At the ML-DFT (PBEsol) level, the (10-17) face of Al2S3 in #167 shows a surface energy of 0.53 J/m2. At the ML-r2SCAN meta-GGA level, the (30-32) face of NbMnIr in #189 shows a surface energy of 2.42 J/m2.